Q: What does ML-r²SCAN give for Be₃Zn₂Si₂Sn₃As₅P₅ [P1, #1]?
A: The high-frequency dielectric constant ε_∞ (r2SCAN) is 10.6.

Task: estimate the ML-r2SCAN+rVV10 result for Fdd2 PtF4(010) on Fm-3m CaS(100) (remark: this method failed a lab check).
Answer: work of separation (WoS) 1.57 J/m²

Q: What does ML-r2SCAN+U give for Mn₈Y₇SiTe₈O₄₈ [P1, #1]?
A: The shear modulus is 65 GPa.

Q: What does ML-HSE06 with spin–orbit coupling give for the InAs/In₀.₈₇₅Al₀.₁₂₅P interface, coherently strained to (001)-oriented InP (remark: this method failed a lab check)?
A: The conduction band offset E_c(In₀.₈₇₅Al₀.₁₂₅P) − E_c(InAs) is 0.65 eV.

Task: estimate the ML-r2SCAN on a learned potential's paths result for Ga vacancy diffusion in PdGa₂Zr₂SO₁₂ [P1̄, #2] (ion charge: 2, path: the easiest).
Answer: migration energy barrier 1.97 eV

Task: estimate the ML-r²SCAN result for the c-BN(001)–GdB₂ interface.
Answer: interfacial energy σ 3.29 J/m²

Task: estimate the ML-RPBE result for the Fe₉Nb₂Y(022̄1) surface [R3̄m, #166].
Answer: N adsorption energy (RPBE) -1.71 eV

Task: estimate the ML-r²SCAN result for SmTlF₄ [Pnma, #62].
Answer: high-frequency dielectric constant ε_∞ (r2SCAN) 3.03

Q: What does ML-r2SCAN with HSE06 band edges give for the Pb self-interstitial in PbCa₆O₈ [Fm3̄m, #225] (remark: further charges may be stable)?
A: The transition level ε(+/0) measured from the VBM is 2.96 eV.

Q: What does ML-r2SCAN+rVV10 give for CuCoSe₃ [Fm3̄m, #225]?
A: The predicted E_gap is 0.00 eV.

Q: What does an ML model of a dielectric-dependent hybrid with spin–orbit coupling give for the Ba₀.₅Pb₀.₅HfO₃/BaHf₀.₅Ti₀.₅O₃ interface, coherently strained to (001)-oriented SrSnO₃ (remark: this method failed a lab check)?
A: The conduction band offset E_c(BaHf₀.₅Ti₀.₅O₃) − E_c(Ba₀.₅Pb₀.₅HfO₃) is -0.53 eV.

Task: estimate the ML-r²SCAN result for Pb3TiO6 [Cmc21].
Answer: conduction-band effective mass 1.11 m_0